These calculated values have been blurred a little, so none is exact.

Modelling N on Se's site next to interstitial H in 2H-WSe2 (P63/mmc) with approximate HSE, one finds that the binding energy E_b (energy cost of separating the pair) for (N_Se–H_i)^{0} from N_Se^{-} + H_i^{+} is about 2.27 eV.
The E_c − ε(−/2−) that approximate HSE assigns to Mg on Si's site next to Sn on Si's site in alpha-quartz SiO2 (P3221) is 4.72 eV.
Approximate r²SCAN+rVV10 with HSE06 band edges | cubic zirconia(111) deposited on Sr2PdO3(001) | valence band step from Sr2PdO3 to ZrO2 | -2.03 eV
Evaluating the binding energy E_b (energy cost of separating the pair) for (C_O–Y_Hf)^{2-} from C_O^{-} + Y_Hf^{-} for C on O's site next to Y on Hf's site in HfO2 (Pca21) with approximate r²SCAN gives -0.46 eV.
The approximate r²SCAN data give the ideal work of separation with unrelaxed surfaces for the crystalline Hf3TiC4/a-Al2O3 interface (remark: a learned potential made the glass) as about 1.92 J/m².
System: migration of the tungsten interstitial in rhombohedral lithium metatantalate (6+ charge state) (remark: In r2SCAN a form with the displaced host atom further from the guest, or the host further rearranged, lies up to 0.2 eV below the lowest compact form; In r2SCAN the search met a form with two or more host atoms on other elements' sites, 3.4 eV under the path's top; The lowest form's or the saddle's largest moves, in the smaller cell and then in HSE06, add up to over 0.8 Å, so HSE06's value is less sure); functional: approximate r²SCAN; migration barrier in all three dimensions: about 4.2 eV.
Result for the AlGaP (81.25% Al)–Al0.875Ga0.125P0.875Sb0.125 heterointerface (substrate: Al0.1875Ga0.8125P(001)), approximate HSE06 + SOC level, valence band step from Al0.875Ga0.125P0.875Sb0.125 to Al0.8125Ga0.1875P: -0.43 eV.
With exchange and correlation described by approximate r²SCAN, the ΔE relative to the closest pair (lowest found, q = +2, d = 4.34 Å) for the germanium-germanium pair (Ge_Ga–Ge_Ga) in monoclinic gallia is 0.09 eV.
With the approximate r²SCAN functional, the Q_d for migration of the Si_Rh–V_Rh pair in fcc metallic rhodium works out to about 2.94 eV.
The predicted valence band step from Al0.3125Ga0.6875As to AlAs0.8125P0.1875 for AlAs0.8125P0.1875/Al0.3125Ga0.6875As on AlAs(001), using approximate HSE06 + SOC, is -0.39 eV.
For the binding energy E_b (energy cost of separating the pair) for neutral pair from neutral constituents of the silicon-zinc pair (Si_Ga–Zn_Ga) in indium gallium zinc oxide (P2/m, No. 10, ordered alloy phase), approximate HSE yields about 2.62 eV.
Going by approximate HSE, the binding energy E_b (energy cost of separating the pair) for neutral pair from neutral constituents for P on Si's site next to P on Si's site in Si2N2O (Cmc21) should be 3.3 eV.
Using approximate HSE, we find that the binding energy E_b (energy cost of separating the pair) for E_F = E_v + E_g/2 for the aluminum-lanthanum pair (Al_Ti–La_Sr) in tetragonal strontium titanium oxide (remark: sensitive to the host's soft mode; the perfect host can distort, which the reference lacks) is 0.00 eV.
Method: approximate r²SCAN; property: segregation free energy at grain boundaries (ΔF_seg); structure: scandium in aluminum at 600 K; value: -0.46 eV.
What does approximate HSE give for the binding energy E_b (energy cost of separating the pair) for neutral pair from neutral constituents of the oxygen-vacancy pair (O_N–V_Ga) in wurtzite gallium(III) nitride (P6_3mc, No. 186)? 3.23 eV.
The approximate r²SCAN with HSE06 band edges prediction for the n-type Schottky barrier height of the interface between Sc2Sb and H-terminated diamond(110) (remark: this method failed its lab check) is about 4.58 eV.
In approximate HSE, the impurity segregation energy (interface minus bulk InP) associated with the Bi-on-As or Bi-on-P substitutional defect at the interface of In0.5Ga0.5As on (001) InP (sheet concentration of 1.43×10¹⁴ atoms/cm²) is -0.1 eV.
If approximate HSE06 + SOC is used for the In0.5Al0.25Ga0.25P–GaAsP (12.5% P) heterointerface (substrate: GaAs0.875P0.125(110)), the resulting valence band step from GaAs0.875P0.125 to In0.5Al0.25Ga0.25P is about -0.6 eV.
